| Formula | Space group | Functional | Average electron effective mass [m0] |
|---|---|---|---|
| Na3LaU2S6 | C2/m | ML-r2SCAN+rVV10 | 0.5 |
| Li2GeOsF12 | Cmm2 | ML-DFT-r2SCAN | 24 |
| TaMnLi4O6 | C2 | ML-r2SCAN+U | 3 |
| BiCa3P | P4/mbm | ML-r2SCAN+rVV10 | 0.27 |
| V8Sc8KCs7I48 | P4_2/nmc | ML-r2SCAN+U+rVV10 | 5 |
| zinc antimonite | P2_1/c | ML-DFT-r2SCAN | 1.2 |
| Ni2Mn3CrP6O24 | R3 | ML-r2SCAN+U | 2.1 |
| C12H12O6P2Pb | P-1 | ML-HSE06 with spin-orbit coupling where it matters, over all directions | 3 |
| Hf3Sr2S8 | C2/m | ML-r2SCAN+rVV10 | 0.8 |
| GeAlTaO5 | C2/c | ML-DFT-r2SCAN | 1.5 |
| V5MgCa3Si5O20 | Amm2 | ML-r2SCAN+U | 8 |
| GaAl3La12S24 | Cmc2_1 | ML-DFT-r2SCAN | 1.5 |
| CNSOF5 | P-1 | ML-DFT-r2SCAN | 11 |
| Si14H18I2N2P2 | Imma | ML-r2SCAN+rVV10 | 1.2 |
| AgBr | P63/mmc | ML-DFT-r2SCAN | 0.24 |
| Zn15SrS16 | Pm | ML-DFT-r2SCAN | 0.23 |